Estimated by a model fitted to DFT

* P42/mnm RuO2(110) on P4/mbm KAlF4(001): surrogate r2SCAN+rVV10 (remark: this method failed a lab check: work of separation) ideal work of separation 0.18 J/m2
* cubic ScPtSb (100)/cubic NaCl (100) interface: surrogate r2SCAN+rVV10 ideal work of separation 0.36 J/m2
* Pm-3m Sr3BiN(110) on Pbca ZnAs(100): surrogate r2SCAN+rVV10 ideal work of separation 1 J/m2
* tetragonal TiGa3 (101)/hexagonal Ru (10-11) interface: surrogate r2SCAN+rVV10 ideal work of separation 4.6 J/m2